Machine-learning estimates for possibly hypothetical materials (not calculations):

NpRh₂Rb₂S₆ (space group C2/m), at 300 K
functional: ML-r2SCAN meta-GGA
κL (isotopically pure): 3.6 W/m·K

VTaO₅ (1 0 0) (space group P4)
functional: ML-r2SCAN+rVV10
γ_surf: 1.00 J m⁻²

amorphous W₀.₃₉Sc₀.₃₄Te₀.₂₇O₂.₂₂
functional: ML-r2SCAN meta-GGA
remark: a learned potential made the glass
static relative permittivity εr: 14.7

Y₆K₂Se₃S₆ (2 0 1̄) (space group C2/m)
functional: ML-r2SCAN meta-GGA
vacuum work function: 2.37 eV

AlV3As2O12 (space group P-4m2)
functional: ML-r2SCAN meta-GGA
high-frequency relative permittivity: 4.28

Sc₃Ga₇As₆Pt₂Au₆ (space group C2/m)
functional: ML-r2SCAN meta-GGA
ΔEf: -0.55 eV atom⁻¹

PbRhKH₆ (1 1 0) (space group F4̄3m), from the bulk band edges
functional: ML-r2SCAN+rVV10
ionization potential (IP): 5.22 eV

ZrGeO₃ (space group R3c)
functional: ML-r2SCAN meta-GGA
mean κ_lat at 300 K with no phonon–isotope scattering (r2SCAN phonon BTE): 5.6 W/m·K

VMnO₂ (space group R3̄m), neutral missing oxygen atom (Va(O)), O-rich
functional: ML-r2SCAN+U
formation energy: 5.51 eV

ZnCdTlAgI₆ (space group C2)
functional: ML-r2SCAN+rVV10
estimated Eg: 2.64 eV

amorphous Ta₀.₅₇Bi₀.₁₈Hf₀.₁₄Ti₀.₁₁O₂.₁₉
functional: ML-r2SCAN+rVV10
remark: a learned potential made the glass
E: 91 GPa

Hf2ON2 (space group Cc), neutral O vacancy, O-rich
functional: ML-r2SCAN meta-GGA
formation energy: 6.43 eV